NiAlGe (F-43m), Al and Ge on each other's sites, charge: 0 by ML-r²SCAN+rVV10 -> formation energy of a close antisite pair 0.54 eV
tetragonal AlZr₂ (I4/mmm, no. 139), (Al_Zr + Zr_Al) defect complex, charge: 0 by ML-DFT (r2SCAN) -> formation energy of a close antisite pair 1.13 eV
cubic BiIn₄As₃ (P-43m, no. 215), (As_Bi + Bi_As) defect complex, charge: 0 by ML-r²SCAN+rVV10 -> formation energy of a close antisite pair -0.23 eV
trigonal Ca₃TeS₂ (P-3m1, no. 164), (Te_Ca + Ca_Te) defect complex, charge: 0 by ML-DFT (r2SCAN) -> formation energy of a close antisite pair 7.50 eV
tetragonal ScGeNbO₆ (P4₂nm, no. 102), (Sc_Nb + Nb_Sc) defect complex, charge: 0 by ML-DFT (r2SCAN) -> formation energy of a close antisite pair 0.08 eV
In2SbP (I-42d), P and Sb on each other's sites, charge: 0 by ML-r²SCAN+rVV10 -> formation energy of a close antisite pair -0.01 eV
hexagonal Li₃Ti₅B (P6₃/mcm, no. 193), (B_Li + Li_B) defect complex, charge: 0 by ML-DFT (r2SCAN) -> formation energy of a close antisite pair 1.66 eV
Ti2Ni12P7 (P-6), Ni and Ti on each other's sites, charge: 0 by ML-DFT (r2SCAN) -> formation energy of a close antisite pair 1.51 eV
tetragonal TiAg (P4/mmm, no. 123), (Ti_Ag + Ag_Ti) defect complex, charge: 0 by ML-DFT (r2SCAN) -> formation energy of a close antisite pair 1.03 eV
tetragonal Ti₄Y₄Na₅O₁₆F (I-4, no. 82), (Na_Y + Y_Na) defect complex, charge: 0 by ML-DFT (r2SCAN) -> formation energy of a close antisite pair 0.91 eV
tetragonal Al₈Ir₄Sr (I4/mmm, no. 139), (Ir_Al + Al_Ir) defect complex, charge: 0 by ML-DFT (r2SCAN) -> formation energy of a close antisite pair 2.08 eV
tetragonal CoNbHf₂ (P4/mmm, no. 123), (Co_Nb + Nb_Co) defect complex, charge: 0 by ML-DFT (r2SCAN) -> formation energy of a close antisite pair 0.62 eV
orthorhombic CrNbB₃ (Cmcm, no. 63), (Cr_B + B_Cr) defect complex, charge: 0 by ML-DFT (r2SCAN) -> formation energy of a close antisite pair 4.15 eV
monoclinic Ga₂SiO₅ (P2₁/c, no. 14), (Ga_Si + Si_Ga) defect complex, charge: 0 by ML-DFT (r2SCAN) -> formation energy of a close antisite pair 1.43 eV
monoclinic AlB₇N₈ (Cm, no. 8), (B_Al + Al_B) defect complex, charge: 0 by ML-DFT (r2SCAN) -> formation energy of a close antisite pair 0.29 eV
triclinic SnHf₃O₈ (P-1, no. 2), (Hf_Sn + Sn_Hf) defect complex, charge: 0 by ML-DFT (r2SCAN) -> formation energy of a close antisite pair -0.11 eV
rhombohedral La₂C₃N₆ (R-3c, no. 167), (C_N + N_C) defect complex, charge: 0 by ML-DFT (r2SCAN) -> formation energy of a close antisite pair 2.64 eV
orthorhombic Sn₃ZrO₈ (Immm, no. 71), (Sn_Zr + Zr_Sn) defect complex, charge: 0 by ML-DFT (r2SCAN) -> formation energy of a close antisite pair -0.14 eV
orthorhombic CdZnAcRbP₄O₁₀ (Pmmn, no. 59), (Ac_Cd + Cd_Ac) defect complex, charge: 0 by ML-DFT (r2SCAN) -> formation energy of a close antisite pair 1.66 eV
orthorhombic Ti₃C₂N (Immm, no. 71), (C_N + N_C) defect complex, charge: 0 by ML-DFT (r2SCAN) -> formation energy of a close antisite pair 0.04 eV
rhombohedral VRh₄CuS₈ (R3m, no. 160), one rhodium and one vanadium atom with their lattice sites swapped, charge: 0 by ML-DFT (r2SCAN) -> formation energy of a close antisite pair 0.32 eV
orthorhombic HfPd₃Li₂S₈ (Pmna, no. 53), (Pd_Hf + Hf_Pd) defect complex, charge: 0 by ML-DFT (r2SCAN) -> formation energy of a close antisite pair 1.33 eV
cubic Ni₂ScGe (Fm-3m, no. 225), (Ni_Ge + Ge_Ni) defect complex, charge: 0 by ML-DFT (r2SCAN) -> formation energy of a close antisite pair 1.32 eV
cubic ScIn₇Sb₈ (F-43m, no. 216), (Sc_In + In_Sc) defect complex, charge: 0 by ML-r²SCAN+rVV10 -> formation energy of a close antisite pair 1.16 eV